ZnCN2 [I-42d, tetragonal], at 300 K | ML-DFT-r2SCAN | median velocity of the phonons responsible for heat conduction 2.69 km s⁻¹